Properties predicted by machine learning (not simulated directly)

ML-r2SCAN+rVV10 with HSE06 band edges run on pyroxene-type BiGaO₃(001)/hexagonal MoSe₂(0001) stack finished: valence offset (film less substrate) = -1.68 eV
ML-r2SCAN meta-GGA run on V-doped Pt at 700 K finished: free energy of segregation to grain boundaries = 0.01 eV
ML-r2SCAN with HSE06 band edges run on ordered Na₆Br₁.₅Cl₁.₅N (Cmmm), N antisite on the Br site (remark: further charges may be stable) finished: transition level above valence band (0/-1) = 1.20 eV
ML-r2SCAN+rVV10 run on C₁₆H₁₂N₂S (P1̄) finished: bulk modulus = 11.8 GPa
ML-r2SCAN+rVV10 with HSE06 band edges run on InSe(0001) [P6̄m2]/ferroelectric orthorhombic ZrO₂(100) stack finished: valence offset (film less substrate) = 2.58 eV
ML-HSE06 hybrid DFT run on AlLaBaS₄ (P2₁/m) finished: predicted band gap = 2.71 eV
ML-r2SCAN and r2SCAN+rVV10 run on InMgRbP₂ (C2) finished: static dielectric constant = 11.7
ML-HSE06 hybrid DFT run on ordered Ba₀.₅Sr₀.₅Ni₂Sb₂ (Fmm2) finished: predicted band gap = 0.00 eV
ML-GGA-PBEsol run on AuNi₂Sb (P6̄m2) finished: predicted band gap = 0.00 eV
ML-r2SCAN meta-GGA run on amorphous Al₀.₆₂Lu₀.₃₈O₁.₁₁N₀.₂₆ (remark: a learned potential made the glass) finished: static dielectric constant = 11.8
ML-RPBE run on ordered Al₀.₇Ga₀.₃ (P6₃mc), (101̄0) face finished: adsorption energy of S by RPBE = -1.37 eV
ML-r2SCAN meta-GGA run on Rh₂MgSi (Fm3̄m), (210) face finished: surface energy = 1.78 J/m²
ML-r2SCAN meta-GGA run on LaInO₃ (R3̄c) finished: electronic permittivity = 4.51
ML-r2SCAN+rVV10 with HSE06 band edges run on tetragonal CuAl₂(101)/rhombohedral AgScO₂(011̄2) interface (remark: this method failed a lab check) finished: electron barrier = 0.92 eV
ML-G0W0 with spin-orbit coupling run on olivine-type SnMg₂S₄ finished: predicted band gap = 3.80 eV
ML-r2SCAN+rVV10 run on Cu₂Fe₆O (P2₁/c), (010) face finished: surface energy = 2.14 J/m²